Fe₂AlSi₂ (P3̄m1)
functional: ML-r²SCAN
orientation-averaged linear expansion coefficient α(300 K): 9.4 ×10⁻⁶ K⁻¹

MgGe₃ (Im3̄)
functional: ML-r²SCAN
orientation-averaged linear expansion coefficient α(300 K): 13.2 ×10⁻⁶ K⁻¹

NbZn₃ (Cmcm)
functional: ML-r2SCAN, quasi-harmonic to first order
mean linear thermal expansion coefficient at 300 K from r2SCAN: 12.2 ×10⁻⁶ K⁻¹

Hf₃S₄ (I4/mmm)
functional: ML-r2SCAN, quasi-harmonic to first order
mean linear thermal expansion coefficient at 300 K from r2SCAN: 9.4 ×10⁻⁶ K⁻¹